a-SiCN:H (66 at.% Si, 11 at.% C, 16 at.% N and 7 at.% H, density 2.535 g/cm³) | ML-r²SCAN (remark: a learned potential made the glass) | DC dielectric constant 15.2
a-Zr–Hf–Nb–O (13.5 at.% Zr, 11.9 at.% Hf, 6.8 at.% Nb and 67.8 at.% O) | ML-r²SCAN (remark: a learned potential made the glass) | DC dielectric constant 21.9